{"formula": "MgCaW2O8", "sg": "No. 1", "case": "T/K = 300", "xc": "ML-r2SCAN+U", "median heat-carrier speed [km/s]": 2.37}
{"formula": "V2MoO7", "sg": "No. 139", "xc": "ML-r2SCAN+U", "energy by which FM order is favored over the best competing order [meV per magnetic atom]": -3}
{"formula": "C14H14O2S2", "sg": "No. 2", "xc": "ML-r2SCAN+rVV10", "minimum phonon thermal conductivity [W/mK]": 0.91}
{"formula": "potassium aurate", "sg": "No. 63", "xc": "ML-r2SCAN+rVV10 shifted to the HSE06 gap", "nc(589 nm)": 2.24}
{"formula": "Co3Cr7SbO16", "sg": "No. 186", "xc": "ML-r2SCAN+U", "volume magnetization μ0M [T]": 0.141}
{"formula": "Br2TeO5", "sg": "No. 46", "case": "T/K = 300", "xc": "ML-r2SCAN", "frequency at 90% cumulative lattice thermal conductivity [cm^-1]": 240}
{"formula": "Rb2NaYbBr6", "sg": "Fm-3m", "xc": "ML-r2SCAN+rVV10", "estimated dE_g/d ln V [eV]": 0.67}
{"formula": "K2NiCl4", "sg": "No. 139", "xc": "ML-r2SCAN+U+rVV10", "high-frequency edge of the phonon DOS [cm^-1]": 317}
{"formula": "P6/mmm VB2(10-12) grown on P63/mmc AgCoO2(10-10)", "xc": "ML-r2SCAN+rVV10", "potential step due to the interface dipole [eV]": -1.02}
{"formula": "LiSiB6", "sg": "Cmce", "xc": "ML-r2SCAN", "electron polaron binding energy Ep [meV]": 21}
{"formula": "Np2Cl4O3", "sg": "No. 4", "xc": "ML-r2SCAN+rVV10 shifted to the HSE06 gap", "energy at which direct absorption first reaches 10 per micrometre [eV]": 3.19}
{"formula": "Ag2MgSiTeSe3", "sg": "No. 8", "case": "Te monovacancy (V_Te), growth conditions most conducive to defect formation", "xc": "ML-r2SCAN+rVV10 with HSE06 band edges", "remark": "further charges may be stable", "formation energy (charge +2, Fermi level at VBM) [eV]": 1.46}
{"formula": "CdCu2SnS2O2", "sg": "No. 4", "xc": "ML-r2SCAN, of the electrons alone, at long wavelengths", "n": 2.79}
{"formula": "La2NiPbO6", "sg": "No. 14", "xc": "ML-r2SCAN+U", "TMF [K]": 31}
{"formula": "Y17Zn3GaRu11", "sg": "No. 156", "xc": "ML-r2SCAN", "reflectance (λ = 633 nm) [%]": 52.7}
{"formula": "NH4Au(SCrN)2", "sg": "No. 15", "xc": "ML-r2SCAN+rVV10", "hole density-of-states effective mass [m₀]": 3.30}